{"formula": "monoclinic La4C7", "sg": "P21/c", "case": "(010) slab", "xc": "ML-DFT-r2SCAN", "surface energy γ [J/m^2]": 1.20}
{"formula": "AgSbSeO2F6", "sg": "P21/c", "case": "(10-1) surface", "xc": "ML-DFT-r2SCAN", "surface energy γ [J/m^2]": 0.15}
{"formula": "rhombohedral V8Mn", "sg": "R-3", "case": "(3-1-21) slab", "xc": "ML-DFT-r2SCAN", "surface energy γ [J/m^2]": 2.65}
{"formula": "hexagonal La2ZrO", "sg": "P63/mmc", "case": "(0001) slab", "xc": "ML-DFT-r2SCAN", "surface energy γ [J/m^2]": 0.90}